Properties predicted by machine learning for possibly hypothetical materials (not simulated directly).

Within ML-r2SCAN+rVV10, monoclinic C<sub>16</sub>H<sub>9</sub>Cl<sub>3</sub>O<sub>2</sub> [No. 4] is found to have a hole mass of 8 m_e.
orthorhombic indium copper oxide In<sub>2</sub>CuO<sub>4</sub> [No. 64] was studied in ML-DFT (r2SCAN), where its hole mass equals 3.0 m_e.